Approximate values from a learned model for materials that may not exist

Crystal	Symmetry	Functional	Remark	Result
non-crystalline Si0.73Al0.27OxNy (N/(N+O) = 0.42)	-	ML-r²SCAN+rVV10	a learned potential made the glass	mass density (ρ) 2.8 g/cm^3
HgPbRbBr5	#15	ML-r²SCAN+rVV10	-	hole effective mass mh* 1.0 m_e